Surrogate-model predictions

{"formula": "Ga2O3", "case": "C(Ga) diffusing via V(Ga), q = -2, β-phase", "xc": "surrogate r2SCAN", "migration energy [eV]": 2.95}
{"formula": "HfZrO4", "sg": "Pc", "case": "Ga on Hf's site next to Na on Hf's site, an ordered alloy", "xc": "estimated HSE06", "binding energy (positive if they attract) (Ga_Hf(-1) + Na_Hf(-1) → Ga_Hf–Na_Hf(-2)) [eV]": 0.69}
{"formula": "CaF2", "sg": "Fm-3m", "case": "complex of an interstitial Be atom and interstitial O at nearest-neighbour separation", "xc": "estimated HSE06", "Fermi-level-dependent binding energy at the conduction band's bottom [eV]": 0.28}
{"formula": "beta-Si3N4", "case": "1NN complex of K on the Si sublattice with Br substituting for N", "xc": "ML-estimated HSE06", "pair binding energy (Br_N(+1) + K_Si(-3) → Br_N–K_Si(-2)) [eV]": 3.03}
{"formula": "zinc-blende GaP", "case": "Sr at a Ga site paired with a Cu atom at an interstitial site", "xc": "ML-estimated HSE06", "binding energy (positive if they attract) (Sr_Ga(0) + Cu_i(+1) → Sr_Ga–Cu_i(+1)) [eV]": 0.48}
{"formula": "InGaZnO4", "sg": "P2/m", "case": "Mg replacing an In atom beside a Ba_Ga substitution, an ordered alloy", "xc": "ML-HSE06", "binding energy for Ba_Ga(+1) + Mg_In(-1) → Ba_Ga–Mg_In(0) [eV]": 0.83}
{"formula": "monoclinic HfO2", "sg": "P21/c", "case": "complex of Ba at a Hf site and an extra, interstitial O atom", "xc": "surrogate HSE06", "remark": "shallow levels aren't counted", "0/-2 level relative to the VBM [eV]": 1.88}
{"formula": "SnO", "sg": "P4/nmm", "case": "+2 state of interstitial W atoms, tetragonal", "xc": "estimated r2SCAN", "migration barrier [eV]": 1.13}
{"formula": "ZrO2", "case": "Ta_i(+5), tetragonal", "xc": "ML-estimated r2SCAN", "kinetic barrier to long-range diffusion [eV]": 2.99}
{"formula": "theta-Al2O3", "case": "C at a site normally held by Al with the N interstitial as its nearest neighbour", "xc": "ML-predicted HSE06", "reaction energy gain for C_Al(+1) + N_i(+2) → C_Al–N_i(+3) [eV]": 0.61}
{"formula": "3C-SiC", "case": "Be on the Si site paired with a Nb atom occupying a C site", "xc": "ML-predicted HSE06", "binding energy of the complex formed via Be_Si(0) + Nb_C(+2) → Be_Si–Nb_C(+2) [eV]": 2.82}
{"formula": "h-BN", "case": "complex of a N atom occupying a B site and Y replacing a B atom", "xc": "ML-estimated HSE06", "binding energy of the complex formed via N_B(+1) + Y_B(+1) → N_B–Y_B(+2) [eV]": 1.26}
{"formula": "CoSi2", "sg": "Fm-3m", "case": "zinc migration by the vacancy mechanism, fluorite-type, on Si's site, paired with a vacancy of Si", "xc": "ML-r2SCAN", "migration energy [eV]": 1.83}
{"formula": "wurtzite GaN", "case": "nearest-neighbour pair of the Cl_N substitutional defect and P at a site normally held by N", "xc": "estimated HSE06", "remark": "shallow levels aren't counted", "ε(+2/0) measured down from the conduction band edge [eV]": 0.21}
{"formula": "2H-WSe2", "case": "complex of a Ta atom occupying a W site and a Fe_i interstitial", "xc": "ML-HSE06", "neutral complex dissociation energy [eV]": 1.79}
{"formula": "bulk 2H-MoS2", "case": "nearest-neighbor pair of a Be atom at an interstitial site and Nb on the Mo site", "xc": "ML-predicted HSE06", "complex binding energy, Nb_Mo(-1) + Be_i(+2) → Nb_Mo–Be_i(+1) [eV]": 0.97}
{"formula": "rutile GeO2", "case": "nearest-neighbour pair of one Zr atom in place of a host Ge atom and the Al-on-Ge substitution", "xc": "ML-estimated HSE06", "fixed-charge binding energy (q = 0) [eV]": 0.12}
{"formula": "bulk 2H-WS2", "case": "I interstitial in charge state +1", "xc": "ML-estimated r2SCAN", "migration energy [eV]": 0.81}
{"formula": "AlN", "case": "B_i^+1, wurtzite", "xc": "surrogate r2SCAN", "rate-limiting migration barrier [eV]": 1.3}
{"formula": "rock-salt MgO", "case": "substitutional Cu on the Mg sublattice paired with Sc at a Mg site", "xc": "ML-predicted HSE06", "binding energy (positive if they attract) (between neutral defects) [eV]": 3.2}
{"formula": "wurtzite ZnO", "case": "Fe on interstitial sites carrying total charge +3", "xc": "ML-estimated HSE06", "kinetic barrier to long-range diffusion [eV]": 0.98}
{"formula": "SiGe, ordered as zinc blende (the real alloy is random)", "case": "complex of an In atom occupying a Si site and an extra, interstitial Co atom", "xc": "ML-HSE06", "pair binding energy (In_Si(-1) + Co_i(+1) → In_Si–Co_i(0)) [eV]": 0.4}
{"formula": "CuAu-I ordered InGaAs2", "case": "V_Ga vacancy beside a Cu_In substitution, an ordered alloy", "xc": "ML-estimated HSE06", "binding energy (Fermi level at the valence band's top) [eV]": 0.64}
{"formula": "bixbyite Sc2O3", "case": "Ga_Sc-Te_O pair", "xc": "ML-estimated HSE06", "remark": "shallow levels aren't counted", "+2/0 level relative to the VBM [eV]": 1.94}
{"formula": "Si", "sg": "Fd-3m", "case": "Cu migration by the interstitial mechanism, diamond-cubic, charge -1", "xc": "surrogate r2SCAN", "migration barrier [eV]": 0.49}
{"formula": "cubic GaAs", "case": "extra, interstitial H atom beside Zr in place of one Ga atom", "xc": "ML-predicted HSE06", "binding energy (positive if they attract) (Zr_Ga(+1) + H_i(-1) → Zr_Ga–H_i(0)) [eV]": 0.86}
{"formula": "InP", "sg": "F-43m", "case": "Cr on interstitial sites in the +2 charge state, zinc-blende", "xc": "ML-r2SCAN", "diffusion barrier [eV]": 0.91}
{"formula": "rhombohedral LaAlO3", "sg": "R-3c", "case": "1NN complex of the Zn_Al substitutional defect with N occupying one O site", "xc": "ML-HSE06", "binding energy associated with N_O(0) + Zn_Al(-1) → N_O–Zn_Al(-1) [eV]": 0.18}
{"formula": "diamond", "case": "single B atom replacing C and the H interstitial side by side", "xc": "ML-estimated HSE06", "fixed-charge binding energy (q = -1) [eV]": -0.21}
{"formula": "A-type La2O3", "case": "complex of Ag substituting for La and Te on the O site", "xc": "ML-HSE06", "binding energy associated with Ag_La(0) + Te_O(+6) → Ag_La–Te_O(+6) [eV]": 2.74}
{"formula": "cubic BAs", "sg": "F-43m", "case": "complex of Ni on the B site and a Si atom occupying a B site", "xc": "ML-predicted HSE06", "energy gain upon Ni_B(0) + Si_B(+1) → Ni_B–Si_B(+1) [eV]": 0.04}
{"formula": "ZrN", "case": "Cr(N) diffusing via V(N), rock-salt", "xc": "ML-r2SCAN", "migration barrier [eV]": 3.76}